Estimates for ideal, clean interfaces

crystal  functional  ideal work of separation [J/m²]
Cc Cu2SiSe3(010)/R-3m RbNdS2(10-11) interface  ML-predicted r2SCAN+rVV10  0.4